Machine-learning estimates, not calculations

| crystal | symmetry | system | method | result |
|---|---|---|---|---|
| ZrO2 | P21/c | mobile interstitial Ti, q = +3, monoclinic | surrogate r2SCAN | migration barrier 2.43 eV |
| Ge | Fd-3m | vacancy-mediated silicon diffusion, diamond-cubic, on Ge's site, paired with a vacancy of Ge, charge -2 | ML-predicted HSE06 | migration energy 1.21 eV |